# ML estimates for possibly hypothetical materials (not first-principles results)

## orthorhombic Mg3Ti2H (Cmcm, orthorhombic)
ML-DFT (r2SCAN) results
energy of formation: -0.08 eV per atom

## cubic scandium trialuminide (110)/orthorhombic silver sulfate (011) stack
ML-r2SCAN+rVV10 with HSE06 band edges results
remark: this method failed a lab check
electron barrier: 0.52 eV

## tetragonal SiPd (201) (P4/mmm, tetragonal)
ML-DFT (r2SCAN) results
work function: 4.72 eV

## rhombohedral MgSb2Te2 (R-3m, rhombohedral), neutral Sb vacancy defect, Sb-rich chemical potentials
ML-DFT (r2SCAN) results
defect formation energy: 0.58 eV

## interface of indium arsenide with AlxGa1−xAs (x = 0.375) on a (001) InP substrate
ML-HSE06 + SOC results
remark: this method failed a lab check
hole barrier from the first layer into the second: 0.18 eV

## BiInTe2 (R3m)
ML-r2SCAN+rVV10 results
predicted band gap: 0.19 eV

## rhodium(100)/monolayer zirconium nitride chloride junction
ML-r2SCAN+rVV10 with HSE06 band edges results
remark: this method failed a lab check
electron barrier: 0.16 eV

## LaRhN (P42/mmc)
ML-DFT (r2SCAN) results
shear modulus: 50 GPa

## Os(0001) on ZrO2(210) (polar orthorhombic hafnia structure)
ML-r2SCAN+rVV10 results
remark: this method failed a lab check
work of separation: 1.50 J/m²

## hexagonal NaCa11Sb6 (P-6m2, hexagonal)
ML-DFT (r2SCAN) results
predicted band gap: 0.00 eV

## a-Ti38Al14S48
ML-r2SCAN+rVV10 results
remark: a learned potential made the glass
density: 3.47 g/cm³

## Ta3Se4 (P63/m), Se migration by the interstitial mechanism, path: the easiest
ML-r2SCAN on a learned potential's paths results
migration barrier: 0.65 eV

## amorphous N0.6Ge0.4O2.3 on monolayer WS2
ML-r2SCAN with hybrid band edges results
remark: a learned potential made the glass; this method failed a lab check
electron barrier: 0.85 eV

## cubic Sn (Fd-3m, cubic), single ruthenium impurity atom
ML-DFT (r2SCAN) results
heat of solution from its element: 2.07 eV

## hexagonal MgWN2 (P6_3/mmc, hexagonal), migration of the Mg vacancy, ion charge: 2, path: the easiest
ML-HSE06 on a learned potential's paths results
migration barrier: 2.20 eV

## tantalum(111)/monolayer platinum disulfide junction
ML-r2SCAN+rVV10 with HSE06 band edges results
remark: this method failed a lab check
electron barrier: 2.06 eV